# A fitted model's guesses for possibly hypothetical materials (not first-principles results)

With ML-r2SCAN meta-GGA, we obtain for a dilute Sn solute in bcc molybdenum an E_sol relative to the pure solute element of 0.6 eV.

Calculations on a neutral vacancy on the iron sublattice (V_{Fe}) in Ca₃PtIn₃Fe₂ (P6̄2m, hexagonal) (iron chemical potential at its upper limit) with ML-r2SCAN meta-GGA yield an energy of formation of 0.1 eV.